| Compound | Space group | Method | Remark | Result |
|---|---|---|---|---|
| AlP0.625As0.375/AlP0.375As0.625 heterojunction grown on GaAs(001) | - | ML-HSE06 + spin-orbit coupling | this method failed a lab check | electron barrier from the first layer into the second 0.11 eV |
| Mg2P2Se6 | R-3 | ML-HSE06 | - | predicted band gap 3.04 eV |